According to ML-r2SCAN meta-GGA, Zn2Ga2HP3 in C2 (at 300 K) has a κ_lat (grain size 100 nm) of 6.9 W m-1 K-1.
At the ML-r2SCAN+U level, NiGeAu2F12 in P-1 shows a predicted direct-gap volume deformation potential a_V of 0.21 eV.
According to ML-r2SCAN meta-GGA, intermetallic La3CuGa3 in C2/m has a maximum plasma frequency of 2.21 eV.
At the ML-r2SCAN+U+rVV10 level, manganese copper tin iodide (Mn7CuSn4I24) in P-1 shows a predicted direct band gap of 1.92 eV.
At the ML-r2SCAN meta-GGA level, La8MgZn4In3Fe8 in P-6m2 shows a cohesive energy of 3.58 eV/atom.
According to ML-r2SCAN meta-GGA, ThSc14CuNi8Ag7 in P4/mmm has a real part of the dielectric function at 633 nm of -1.0.
According to ML-r2SCAN with HSE06's shift, amorphous Si59Sn23W18 oxide (remark: a learned potential made the glass; this method failed a lab check) has a n at 633 nm of 1.660.
According to ML-r2SCAN shifted to the HSE06 gap, nickel neptunium fluoride (Ni3NpF7) in P212121 has an energy at which direct absorption first reaches 10 per micrometre of 4.34 eV.
According to ML-r2SCAN meta-GGA, ZnSbAsO6 in P-31c (at 300 K) has a thermal diffusivity of the lattice of 2.55 mm²/s.
At the ML-r2SCAN shifted to the HSE06 gap+SOC level, Rb6Te5O15(AsO4)2 in P21/c shows an energy at which direct absorption first reaches 10 per micrometre of 4.42 eV.
At the ML-r2SCAN meta-GGA level, a neutral Sn vacancy in VSnS in C2/m (Sn-rich) shows a change in total magnetization of 0.01 μ_B.
At the ML-r2SCAN+SOC level, CaSeO3 in P21/m shows a conduction-band spin splitting of 0.0 meV.